According to ML-r²SCAN, monoclinic TlLiK<sub>2</sub>SO<sub>2</sub> [C2/c, No. 15] has a phonon cut-off frequency ν<sub>max</sub> of 627 cm^-1.
According to ML-r²SCAN, trigonal AlGaSe<sub>2</sub>S [P-3m1, No. 164] has a phonon cut-off frequency ν<sub>max</sub> of 446 cm^-1.
At the ML-r²SCAN level, orthorhombic Pr<sub>3</sub>SbO<sub>7</sub> [Cmcm, No. 63] shows a phonon cut-off frequency ν<sub>max</sub> of 748 cm^-1.
At the ML-r²SCAN level, hexagonal BiK<sub>3</sub>Si<sub>2</sub>O<sub>7</sub> [P6<sub>3</sub>/mmc, No. 194] shows a phonon cut-off frequency ν<sub>max</sub> of 1088 cm^-1.